VB₂ on a Si(111) substrate by ML-r²SCAN with HSE06 band edges (remark: this method failed a lab check) -> Schottky barrier to the conduction band 0.56 eV